Approximate values from a learned model (not first-principles results):

[ML-r2SCAN] Au2 Ca2 Ge2 Nd1 (space group R-3m): Im ε_inter at ħω = 1.5 eV = 15
[ML-r2SCAN] Mg2 O1 Pt2 Sc2 (space group I4/mmm): K = 120 GPa
[ML-r2SCAN+rVV10 with HSE06 band edges] P-6m2 TaN(10-10) on Immm Sr2PdO3(001) (remark: this method failed a lab check): p-type SBH = 0.7 eV
[ML-r2SCAN] Cr2 Se4 Zr1 (space group C2/m): stiffness coefficient c11 = 112 GPa